Machine-learning estimates, not calculations

compound & symmetry & case & method & remark & result \\
\hline
α-Al2O3 & R-3c & Se on O's site next to Zr on Al's site & ML-predicted HSE06 & shallow levels aren't counted & (2+/+) level relative to the valence band maximum 1.44 eV \\
monoclinic HfO2 & P21/c & Ti on Hf's site next to interstitial Cu & surrogate HSE06 & shallow levels aren't counted & (2+/+) level relative to the valence band maximum 2.39 eV \\
aluminium nitride (AlN) & - & Mn_Al-V_N & estimated HSE06 & shallow levels aren't counted & (-/2-) level relative to the valence band maximum 5.11 eV \\
monoclinic zirconium(IV) oxide & P2₁/c, monoclinic & P_O-Sc_Zr & surrogate HSE06 & shallow levels aren't counted & (4+/2+) level relative to the valence band maximum 2.42 eV \\
4H-carborundum & - & F_C-Cuᵢ & estimated HSE06 & shallow levels aren't counted & (4+/2+) level relative to the valence band maximum 0.16 eV \\
monoclinic ordered Hf₀.₅Zr₀.₅O₂ & Pc, monoclinic & C_O-Feᵢ, chemically ordered alloy & ML-predicted HSE06 & shallow levels aren't counted & (8+/6+) level relative to the valence band maximum 2.06 eV \\
h-BN & P63/mmc & C on N's site next to F on N's site & surrogate HSE06 & shallow levels aren't counted & (0/-) level relative to the valence band maximum 4.23 eV \\
InGaZnO4 & P2/m & Be on Zn's site next to Fe on Ga's site, an ordered alloy & ML-HSE06 & shallow levels aren't counted & (0/-) level relative to the valence band maximum 2.72 eV \\
rhombohedral lanthanum aluminium oxide & - & Ca_La-Nᵢ & ML-HSE06 & shallow levels aren't counted & (0/-) level relative to the valence band maximum 2.54 eV \\
gallium mononitride (GaN) & - & I_N-Si_Ga & ML-HSE06 & shallow levels aren't counted & (3+/+) level relative to the valence band maximum 2.22 eV \\
low quartz (silicon(IV) oxide) & - & F_O-Kᵢ & ML-HSE06 & shallow levels aren't counted & (2+/0) level relative to the valence band maximum 3.86 eV \\
bixbyite diindium trioxide & Ia3̄, cubic & N_O-Ta_In & estimated HSE06 & shallow levels aren't counted & (3+/+) level relative to the valence band maximum 0.94 eV \\